# A fitted model's guesses for materials that may not exist

We ran ML-r2SCAN on Mn solute in Ti at 500 K and found that its free energy change per solute atom on segregation from the bulk to grain boundaries is -0.2 eV.
We ran ML-HSE06 on KLaAu2B2S6 (space group P1, No. 1) (remark: without LO-TO splitting) and found that its top zone-centre optical mode is 855 1/cm.
When the (001) surface of Na3Sc2PuS6 (space group C2/m) is calculated with ML-r2SCAN, the surface energy per unit area is 0.6 J m-2.
We ran ML-RPBE on the (010) surface of Ni2ZnSiS4 (space group Pmn21) and found that its ΔE_O (RPBE) is 1.6 eV.
We ran ML-r2SCAN on non-crystalline Sr0.4Si0.26Al0.19B0.15O0.685N0.496 (remark: a learned potential made the glass) and found that its static dielectric constant is 10.
We ran ML-r2SCAN on Y8IrIn3 (space group P63mc, No. 186) and found that its E_f is -0.6 eV atom⁻¹.
When the (110) Ca3UN4 surface (space group I4/mmm, No. 139) (from the bulk band edges) is calculated with ML-r2SCAN, the ionisation energy is 3.2 eV.
We ran ML-r2SCAN+rVV10 with HSE06 band edges on the 1T-TaSe2/single-layer SnSe2 contact (remark: this method failed a lab check) and found that its n-type SBH is 0.2 eV.
We ran ML-r2SCAN on the (001) Sr4Zn3AgGe11 surface (space group P4/nmm, No. 129) and found that its E_vac − E_F is 3.8 eV.
We ran ML-r2SCAN with HSE06 band edges on Ag on Be's site in BeSiAsP (space group I212121) (remark: further charges may be stable) and found that its charge-state transition level (1-/0) referenced to the VBM is 0.3 eV.
We ran ML-r2SCAN+rVV10 on the (100) CaRuIrC2 surface (space group I-4m2, No. 119) and found that its surface energy per unit area is 1.8 J m-2.
We ran ML-RPBE on the (100) La3CoSn surface (space group Pm-3m, No. 221) and found that its ΔE_O (RPBE) is -2.5 eV.
When ZrTa in contact with ZrO2 is calculated with ML-r2SCAN (remark: a learned potential made the glass; this method failed a lab check), the eWF is 3.8 eV.
When HfAgCd (space group P63/mmc, No. 194) is calculated with ML-HSE06, the predicted bandgap energy is 0.0 eV.
We ran ML-r2SCAN on InNb in contact with HfSiO4 (remark: a learned potential made the glass) and found that its rigid work of separation is 0.3 J m-2.
We ran ML-r2SCAN on RbNdTe2 (space group R-3m, No. 166) and found that its electronic dielectric constant is 5.9.
When non-crystalline In14Ag5Sb22Se59 is calculated with ML-r2SCAN+rVV10 (remark: a learned potential made the glass), the gravimetric density is 5.5 g/cc.
We ran ML-r2SCAN+rVV10 with HSE06 band edges on a vacancy on the Cd sublattice (VCd) in In2CdSiTe2Se2 (space group C2, No. 5) (remark: further charges may be stable) and found that its charge-state transition level (1-/0) referenced to the VBM is 0.1 eV.
When Sr3Nd3Fe3Ge4RuO22 (space group P-1, No. 2) is calculated with ML-HSE06 (remark: 4f levels left out), the predicted bandgap energy is 2.1 eV.
When the (103) Cs2MgAlGe2 surface (space group P-4m2, No. 115) is calculated with ML-r2SCAN, the E_vac − E_F is 2.3 eV.
We ran ML-r2SCAN+rVV10 with HSE06 band edges on Re (0001) deposited on La2O3 (0001) and found that its n-type SBH is 1.9 eV.
When TlGaSiO4 (space group P31c, No. 159) is calculated with ML-r2SCANh, the predicted bandgap energy is 5.2 eV.
We ran ML-r2SCAN on CaIr2Si2 (space group I4/mmm, No. 139) (remark: without LO-TO splitting) and found that its top zone-centre optical mode is 421 1/cm.
When the (211) RbNa2PO4 surface (space group I-42m, No. 121) (from the bulk band edges) is calculated with ML-r2SCAN, the ionisation energy is 4.7 eV.
When Pb (001) deposited on Na2O (110) is calculated with ML-r2SCAN+rVV10 (remark: this method failed a lab check), the interfacial work of separation is 0.7 J m-2.
We ran ML-r2SCAN with HSE06 band edges on interstitial N in BaSiN2 (space group Pna21) (remark: further charges may be stable) and found that its charge-state transition level (1-/0) referenced to the VBM is 1.8 eV.
We ran ML-r2SCAN+rVV10 on V2B3 (010) on top of Cs2P3 (111) (remark: this method failed a lab check) and found that its interfacial work of separation is 1.5 J m-2.
When PbTb2Se4 (space group P2/m, No. 10) is calculated with ML-HSE06 (remark: 4f levels left out), the predicted bandgap energy is 2.2 eV.
When non-crystalline Ge32As42Se26 is calculated with ML-r2SCAN+rVV10 (remark: a learned potential made the glass), the E is 34 GPa.
When the (010) PuTh3P4 surface (space group Pmmm, No. 47) is calculated with ML-r2SCAN, the E_ads of CH3 (r2SCAN) is 0.4 eV.
We ran ML-r2SCAN on Sc5Mo2O7 (space group Cmmm, No. 65) and found that its bulk elastic modulus is 183 GPa.
When the (100) surface of Ce3HfZn12CuPd (space group F-43m) is calculated with ML-r2SCAN, the E_vac − E_F is 3.7 eV.